Estimates from a network trained on simulations for possibly hypothetical materials (not calculations):

| formula | symmetry | case | theory | remark | formation energy of the defect with the Fermi level at mid-gap, under growth conditions that favour it [eV] |
|---|---|---|---|---|---|
| tetragonal Hf$_3$GeO$_8$ | I-42m | interstitial H atom | an ML model of the study of a defect (r²SCAN, against HSE06's band edges) | further charges may be stable | 1.46 |